Machine-learning estimates, not calculations

{"compound": "2H-WSe2", "space_group": "#194", "system": "Re–Se complex (Re_{W}–Se_{W})", "method": "ML-HSE06", "association energy (energy cost of separating the pair) for neutral pair from neutral constituents [eV]": 0.6}
{"compound": "wurtzite AlN", "system": "Zn–Cr complex (Zn_{Al}–Cr_{i})", "method": "surrogate HSE06", "association energy (energy cost of separating the pair) for (Zn_{Al}–Cr_{i})^2+ formed from Zn_{Al}^0 + Cr_{i}^2+ [eV]": 1.74}
{"compound": "baddeleyite-type HfO2", "system": "I–vacancy complex (I_{O}–V_{O})", "method": "ML-HSE06", "association energy (energy cost of separating the pair) for neutral pair from neutral constituents [eV]": 1.31}
{"compound": "zinc-blende SiGe", "space_group": "#216", "system": "Au–S complex (Au_{Ge}–S_{Si}), atomically ordered alloy", "method": "ML-estimated HSE06", "association energy (energy cost of separating the pair) for (Au_{Ge}–S_{Si})^1- formed from Au_{Ge}^1- + S_{Si}^0 [eV]": 1.67}
{"compound": "HfZrO4", "space_group": "#7", "system": "As–Ga complex (As_{Hf}–Ga_{Zr}), atomically ordered alloy", "method": "estimated HSE06", "association energy (energy cost of separating the pair) for Fermi energy at the conduction band edge [eV]": -0.46}
{"compound": "zircon-type HfSiO4", "system": "Zr–vacancy complex (Zr_{Hf}–V_{Hf})", "method": "surrogate HSE06", "association energy (energy cost of separating the pair) for Fermi energy at mid-gap [eV]": 0.08}
{"compound": "4H-SiC", "system": "Ge–Na complex (Ge_{Si}–Na_{i})", "method": "surrogate HSE06", "association energy (energy cost of separating the pair) for neutral pair from neutral constituents [eV]": 0.09}
{"compound": "2H-WS2", "system": "La–Se complex (La_{W}–Se_{S})", "method": "estimated HSE06", "association energy (energy cost of separating the pair) for (La_{W}–Se_{S})^2- formed from La_{W}^2- + Se_{S}^0 [eV]": -0.04}